Surrogate-model predictions

Q: What does ML-estimated r2SCAN+rVV10 give for C2/m TaSb2(20-1) on R-3m LiPb(11-20)?
A: The ideal work of separation (W_sep) is 0.95 J m-2.

Task: estimate the ML-estimated r2SCAN+rVV10 result for Pm-3m ScAl3(111) on R-3m Cs2O(0001) (remark: this method failed a lab check: work of separation).
Answer: ideal work of separation (W_sep) 0.51 J m-2

Q: What does ML-estimated r2SCAN+rVV10 give for ZrS₃(001) (P2₁/m)/K₂PtCl₄(201) (P4/mmm)?
A: The ideal work of separation (W_sep) is 0.18 J m-2.

Task: estimate the ML-estimated r2SCAN+rVV10 result for Te(101̄0) (P3₁21)/BaS(100) (Fm3̄m).
Answer: ideal work of separation (W_sep) 0.39 J m-2

Task: estimate the ML-estimated r2SCAN+rVV10 result for BiAlO₃(112̄0) (R3c)/ZnGeP₂(110) (I4̄2d).
Answer: ideal work of separation (W_sep) 1.59 J m-2

Q: What does ML-estimated r2SCAN+rVV10 give for ZrGe(010) (Pnma)/WB(112) (I4₁/amd)?
A: The ideal work of separation (W_sep) is 3.19 J m-2.

Q: What does ML-estimated r2SCAN+rVV10 give for ZnO(101̄0) (P6₃mc)/MgSe(100) (Fm3̄m)?
A: The ideal work of separation (W_sep) is 0.89 J m-2.

Q: What does ML-estimated r2SCAN+rVV10 give for Hf(0001) bonded to Al-terminated 211 MAX-type Nb₂AlC(0001) (remark: this method has passed no lab check, and failed one on pairs that react)?
A: The separation work is 3.75 J m-2.

Task: estimate the ML-estimated r2SCAN+rVV10 result for LaTaO₄(001) (P2₁/c)/Cu₃TaS₄(110) (P4̄3m).
Answer: ideal work of separation (W_sep) 1 J m-2

Q: What does ML-estimated r2SCAN+rVV10 give for Pm-3m PrCd(111) on Pnma NdGaO3(110) (remark: this method failed a lab check: work of separation)?
A: The ideal work of separation (W_sep) is 1.99 J m-2.

Task: estimate the ML-estimated r2SCAN+rVV10 result for V₈N(100) (P4₂/mnm)/ThCl₄(001) (I4₁/amd) (remark: this method failed a lab check: work of separation).
Answer: ideal work of separation (W_sep) 1.28 J m-2

Task: estimate the ML-estimated r2SCAN+rVV10 result for Fe(110) (Im3̄m)/TbHg(100) (Pm3̄m).
Answer: ideal work of separation (W_sep) 3.33 J m-2

Q: What does ML-estimated r2SCAN+rVV10 give for Sc₂C(0001) (P3̄m1)/TiSi₂(001) (Fddd)?
A: The ideal work of separation (W_sep) is 3.1 J m-2.

Q: What does ML-estimated r2SCAN+rVV10 give for Pc Ag2ZnSiO4(010) on Pna21 MgSiN2(010)?
A: The ideal work of separation (W_sep) is 1.66 J m-2.

Q: What does ML-estimated r2SCAN+rVV10 give for HfC(100) (Fm3̄m)/ScAl₃(100) (Pm3̄m)?
A: The ideal work of separation (W_sep) is 2.33 J m-2.

Task: estimate the ML-estimated r2SCAN+rVV10 result for Pnma PtGe(001) on F-43m GaAs(110) (remark: this method failed a lab check: work of separation).
Answer: ideal work of separation (W_sep) 1.12 J m-2